Learned estimates of DFT results for real and hypothetical materials (not calculations)

With ML-r²SCAN+rVV10 with HSE06 band edges, we obtain for Se_Ca in CaMg₂ZnTe₂Se₂ in P1̄, triclinic (remark: further charges may be stable) a charge-state transition level (+1/0) referenced to the VBM of 0.5 eV.